Estimated by a model fitted to DFT

aluminum arsenide (110) (F4̄3m)/BaAgSb (101̄0) (P6₃/mmc) interface by ML-r2SCAN+rVV10 → separation work 0.64 J/m2
dinickel germanide (001) (Pnma)/YGa₂ (0001) (P6/mmm) interface by ML-r2SCAN+rVV10 → separation work 3.58 J/m2
NbAu₂ (101̄0) (P6/mmm)/Cu₆Sn₅ (100) (C2/c) interface by ML-r2SCAN+rVV10 → separation work 3.2 J/m2
NdGa₂ (0001) (P6/mmm)/aluminum niobate (201̄) (C2/m) interface by ML-r2SCAN+rVV10 (remark: this method failed a lab check: work of separation) → separation work 1.77 J/m2
ZrNi₃ (101̄1) (P6₃/mmc)/silica (001) (P4₁2₁2) interface by ML-r2SCAN+rVV10 (remark: this method failed a lab check: work of separation) → separation work 2.74 J/m2
Pm-3m ScRh3(111) on P213 RhSi(111) by ML-r2SCAN+rVV10 → separation work 3.98 J/m2
P63/mmc MgMoN2(10-10) on Pnnm FeAs2(001) by ML-r2SCAN+rVV10 → separation work 2.06 J/m2
manganese phosphorus trisulfide (001) (C2/m)/aluminum nitride (101̄0) (P6₃mc) interface by ML-r2SCAN+rVV10 → separation work 0.65 J/m2
bismuth iridate (111) (Fd3̄m)/zirconia (101) (P4₂/nmc) interface by ML-r2SCAN+rVV10 (remark: this method failed a lab check: work of separation) → separation work 2.43 J/m2
Pm-3m Ni3Si(110) on Fd-3m ScNi2(111) by ML-r2SCAN+rVV10 → separation work 4.42 J/m2
niobium triselenide (101̄) (P2₁/m)/yttrium disilicate (010) (C2/m) interface by ML-r2SCAN+rVV10 (remark: this method failed a lab check: work of separation) → separation work 0.44 J/m2
neodymium monotelluride (100) (Fm3̄m)/barium germanate (001) (P2₁2₁2₁) interface by ML-r2SCAN+rVV10 (remark: this method failed a lab check: work of separation) → separation work 0.78 J/m2
tetrapalladium sulfide (110) (P4̄2₁c)/nickel disilicide (110) (Fm3̄m) interface by ML-r2SCAN+rVV10 → separation work 3.38 J/m2
I4/mmm Gd2BiO2(101) on P4/nmm BiOF(001) by ML-r2SCAN+rVV10 (remark: this method failed a lab check: work of separation) → separation work 1.12 J/m2
dicobalt boride (101) (I4/mcm)/triiron aluminide (100) (Fm3̄m) interface by ML-r2SCAN+rVV10 → separation work 4.63 J/m2
cadmium sulfide (100) (F4̄3m)/calcium chloride (010) (Pnnm) interface by ML-r2SCAN+rVV10 → separation work 0.45 J/m2
niobium-tin (110) (Pm3̄n)/YbIn (110) (Pm3̄m) interface by ML-r2SCAN+rVV10 → separation work 2.96 J/m2
Y(0001) on TiN(110) (rock salt structure) by ML-r2SCAN+rVV10 (remark: this method has passed no lab check, and failed one on pairs that react) → ideal work of separation (W_sep) 3.68 J/m2
rubidium bromide (100) (Fm3̄m)/sodium hydride (100) (Fm3̄m) interface by ML-r2SCAN+rVV10 → separation work 0.2 J/m2
antimony (0001) (R3̄m)/aluminum (100) (Fm3̄m) interface by ML-r2SCAN+rVV10 → separation work 0.71 J/m2
platinum (100) (Fm3̄m)/Ru₅Si₃ (100) (Pbam) interface by ML-r2SCAN+rVV10 → separation work 4.67 J/m2
TiIr₃ (110) (Pm3̄m)/LaMg₃ (100) (Fm3̄m) interface by ML-r2SCAN+rVV10 → separation work 4.25 J/m2
holmium arsenide (100) (Fm3̄m)/Ni₃Sn₄ (001) (C2/m) interface by ML-r2SCAN+rVV10 → separation work 1.29 J/m2
YCuO₂ (112̄0) (P6₃/mmc)/magnesium silicon arsenide (001) (I4̄2d) interface by ML-r2SCAN+rVV10 → separation work 1.61 J/m2
P-62m Pd2Si(11-21) on Fd-3m YPt2(111) by ML-r2SCAN+rVV10 → separation work 3.25 J/m2
nickel diantimonide (101) (Pnnm)/tungsten (100) (Im3̄m) interface by ML-r2SCAN+rVV10 → separation work 3.18 J/m2
titanium (0001) coating on calcium zirconate (001) by ML-r2SCAN+rVV10 (remark: this method failed a lab check: a work of adhesion's change between two substrates) → ideal work of separation (W_sep) 2.49 J/m2
P63/mmc Zr3Al3C5(0001) on Pm-3m BaMoO3(111) by ML-r2SCAN+rVV10 → separation work 2.76 J/m2
Pm-3m HoRh(111) on I41/amd Sn(110) by ML-r2SCAN+rVV10 → separation work 2.95 J/m2
Hf₃AlN (001) (Cmcm)/zirconium disilicide (010) (Cmcm) interface by ML-r2SCAN+rVV10 → separation work 3.55 J/m2
iron rhodium (100) (Pm3̄m)/ruthenium diarsenide (101) (Pnnm) interface by ML-r2SCAN+rVV10 (remark: this method failed a lab check: work of separation) → separation work 3.27 J/m2
YPt₂ (100) (Fd3̄m)/ScPt₃ (100) (Pm3̄m) interface by ML-r2SCAN+rVV10 → separation work 3.68 J/m2